Output of a DFT surrogate (not simulated directly):

1. iridium(110)–ML MoSSe (Se side down) interface: ML-r2SCAN+rVV10 unrelaxed work of separation W_sep 1.68 J/m²
2. As3Ge34Se56Te7 glass: ML-r2SCAN+rVV10 (remark: a learned potential made the glass) energy of formation -0.15 eV/atom